Approximate values from a learned model (not calculations)

Crystal; Space group; Theory; Remark; Result
RbLi(AsO3)2 (001) surface; No. 113; ML-DFT-r2SCAN; -; surface energy σ 0.3 J m-2
Ti4Mo2Si5; No. 72; ML-r²SCAN+rVV10, from the Fermi surface; -; mean plasma energy ħω_p 2.4 eV
ZrB12(100) (Fm-3m) on top of ZnF2(100) (P42/mnm); -; ML-r²SCAN+rVV10; this method failed a lab check; work of separation 1.4 J m-2
β-AlIn0.25Ga0.75O3/β-AlGaO3 on β-Al0.25Ga1.75O3(010); -; an ML model of a dielectric-dependent hybrid + spin-orbit coupling; this method failed a lab check; hole barrier from β-AlIn0.25Ga0.75O3 into β-AlGaO3 -0.1 eV
Cs3Ag (10-11) surface; No. 189; ML-DFT-r2SCAN; -; surface energy σ 0.1 J m-2
C14H12F2N2Cl3; No. 2; ML-r²SCAN+rVV10; -; mh 8 m_e
amorphous Si7As45Sb18Te30; -; ML-r²SCAN with HSE06's shift; "a learned potential made the glass; this method failed a lab check"; predicted Tauc-plot optical bandgap 0.6 eV
amorphous Si0.78Y0.22O0.849N0.694; -; ML-r²SCAN+rVV10; a learned potential made the glass; Young's modulus (Y) 136 GPa